Estimated by a model fitted to DFT

1. diamond-cubic germanium, vacancy-mediated vanadium diffusion on the germanium sublattice, q=+2: estimated r2SCAN migration barrier 1.39 eV
2. rutile tin(IV) oxide, sulfur interstitial migration, q=-2: surrogate HSE06 migration barrier 0.61 eV
3. SiC in P63mc, In migration by the vacancy mechanism, 4H, on C's site, paired with a vacancy of C, charge -2: ML-predicted r2SCAN migration barrier 4.67 eV
4. zinc blende boron monoarsenide, iodine interstitial migration, q=+1: ML-r2SCAN migration barrier 1.87 eV